ML-r2SCAN+U shifted to the HSE06 gap gives LaNi4O8 (space group R-3m) a long-wavelength refractive index of 2.42.
ML-r2SCAN+rVV10 shifted to the HSE06 gap gives Sr₃ScP₃ (space group Pnma) a long-wavelength refractive index of 2.72.
ML-r2SCAN+rVV10 shifted to the HSE06 gap predicts that CsBiP₂S₇ (space group P3̄m1) has a long-wavelength refractive index of 2.38.
ML-r2SCAN+U shifted to the HSE06 gap gives MgV₆Ni₄PdO₂₂ (space group Amm2) a long-wavelength refractive index of 2.20.
ML-r2SCAN+U shifted to the HSE06 gap gives Cs₂KVF₆ (space group R3̄m) a long-wavelength refractive index of 1.498.
ML-r2SCAN shifted to the HSE06 gap gives lanthanum tantalum oxynitride (space group P2₁/c) a long-wavelength refractive index of 2.81.
ML-r2SCAN+rVV10 shifted to the HSE06 gap predicts that Ca₄GeS₅ (space group I4) has a long-wavelength refractive index of 2.39.
ML-r2SCAN+rVV10 shifted to the HSE06 gap predicts that Na3IBr2 (space group Immm) has a long-wavelength refractive index of 1.75.